Estimated by a model fitted to DFT

## monoclinic hafnium dioxide in P21/c, silver-phosphorus pair (Ag(Hf)–P(Hf))
ML-predicted HSE06 results
remark: shallow levels aren't counted
ε(0/+1) − E_v: 0.71 eV

## 3C-silicon carbide, boron-sodium pair (B(Si)–Na(i))
estimated HSE06 results
binding energy for (B(Si)-Na(i)) (q = 0) from B(Si) (q = -1) + Na(i) (q = +1) (positive means attraction): 0.96 eV